ML estimates for known or invented materials

Calculations on Sn₂ScAgS₅ in Cmc2₁ with ML-r²SCAN yield a κ_min of 0.535 W m⁻¹ K⁻¹.

With ML-r²SCAN, we obtain for Mo₂NiZr₃Hf₆P₂N in P1 an elastic stiffness C13 of 103 GPa.

With ML-r2SCAN with HSE06's shift, we obtain for amorphous Al₂O₃–TeO₂–WO₃ (32.5 mol% Al₂O₃, 55.6 mol% TeO₂, 11.9 mol% WO₃) (remark: a learned potential made the glass; this method failed a lab check) a n(633 nm) of 1.917.

With ML-r²SCAN, we obtain for SnCu₃In₆Hf₂O₁₆ in Cm a Debye-averaged speed of sound of 2.86 km s⁻¹.

With ML-r²SCAN, we obtain for PtFe₄Zn₂Al₂La₃ in I-4 a B/G of 3.14.

Calculations on PaNa₂Br₆ in P4₂/mnm with ML-r2SCAN+rVV10 shifted to the HSE06 gap yield a photon energy at which the direct absorption coefficient reaches 1 μm⁻¹ of 4.73 eV.

With ML-r²SCAN, we obtain for Al₇GePd₃Rh₇ in R-3m a plasma frequency along the direction where it is highest of 4.51 eV.

Calculations on Al₂NiCo₂ in Pmma with ML-r²SCAN yield a magnetic polarization J of 0.318 T.

With ML-r2SCAN+rVV10, we obtain for amorphous Bi26P6Te30Se38 (remark: a learned potential made the glass) a mean number of nearest neighbours of 2.9.

With ML-r²SCAN, we obtain for ScCoNi2Ga4 in R-3m a formation energy E_f calculated with spin–orbit coupling (SOC) of -0.40 eV/atom.

With ML-r2SCAN+U, we obtain for Ba4Ce2Mn5W2O18 in P-1 an energy separation between the two lowest conduction bands of 0.15 eV.

Calculations on Cu₅Mn in Cmmm with ML-r²SCAN yield a Debye-averaged speed of sound of 2.84 km s⁻¹.

Calculations on Gd₄Sb₃Se₄ in Amm2 with ML-r²SCAN yield an elastic stiffness C13 of 38 GPa.

With ML-r²SCAN, we obtain for Cd₂Ni₄ZrIn in P-6m2 a reflectance at 633 nm of 53.1 %.

Calculations on ScFeCa₃O₆ in R-3c with ML-HSE yield a sub-bandgap reflectance of 0.107.

Calculations on CaMoSe4 in I41/amd with ML-r²SCAN yield a r2SCAN E_g w/o SOC of 0.77 eV.